{"formula": "triclinic Sr9Nb2(N3)N9", "sg": "No. 2", "xc": "ML-r²SCAN", "electron effective mass m* [m0]": 2.8}